Machine-learning estimates, not calculations

Crystal, Space group, System, Functional, Result
TiO2, P42/mnm, "interstitial Cu diffusion, rutile, charge +3", ML-estimated r2SCAN, long-range migration barrier 0.47 eV
SiC, F-43m, "Cd hopping via vacancies, 3C, on Si's site, paired with a vacancy of Si, charge 0", ML-r2SCAN, hopping barrier for long-range diffusion 5.21 eV
2H-WSe2, -, "extra, interstitial K atom beside interstitial H", estimated HSE06, binding energy (positive if they attract) (Fermi level at mid-gap) -0.3 eV
m-ZrO2, -, Zr vacancy adjacent to the C_O substitutional defect, ML-HSE06, complex binding energy for total charge +4 6.32 eV
β-Si3N4, -, nearest-neighbour pair of C substituting for N and substitutional Be on the Si site, ML-estimated HSE06, binding energy of the complex formed via Be_Si(0) + C_N(+1) + h⁺ → Be_Si–C_N(+2) 3.05 eV
InP, F-43m, "migration of interstitial chromium, zinc-blende, charge +3", ML-r2SCAN, activation energy for migration 1.52 eV
diamond-cubic Ge, Fd-3m, Pd substituting for Ge in the first coordination shell of O occupying one Ge site, surrogate HSE06, binding energy (positive if they attract) (Fermi level at the conduction band's bottom) 1.42 eV
bixbyite In2O3, -, S_O substitutional defect paired with a vacant O site at nearest-neighbour distance, ML-predicted HSE06, pair binding energy for a Fermi level at the conduction band's bottom 0.46 eV